ML estimates.

Q: What does ML-DFT (r2SCAN) give for crystalline MoNbC2 on top of ZrO2, with 2 O/nm² at the interface (remark: a learned potential made the glass)?
A: The unrelaxed Wad is 3.22 J m⁻².

Q: What does an ML model of a learned potential give for amorphous Al53Sr28Si19 oxide?
A: The ρ_mass is 3.24 g/cm^3.

Task: estimate the ML-r²SCAN+rVV10 with HSE06 band edges result for the NbO(110)/KTbS2(10-14) interface (remark: this method failed a lab check; 4f levels left out).
Answer: φBn 0.43 eV

Task: estimate the ML-DFT (r2SCAN) result for a neutral vacancy on the Sn sublattice in HfSnSi4O12 (P21) (Sn-rich conditions).
Answer: formation energy 12.42 eV

Q: What does ML-r²SCAN+U and HSE06 give for KPb(HPS3)2 (Cmc21)?
A: The static k value is 12.0.

Q: What does ML-DFT (r2SCAN) give for the (10-10) surface of CaSn(CO3)2 (P63/mmc)?
A: The VBM depth below vacuum is 6.04 eV.

Q: What does ML-r²SCAN+U give for barium cobalt vanadium oxide (Ba24CoV7O40) (Imm2)?
A: The effective hole mass is 20.1 m₀.

Q: What does ML-DFT (r2SCAN) give for the (110) surface of In-Sn compound In9Sn (I41/a)?
A: The E_surf is 0.36 J m⁻².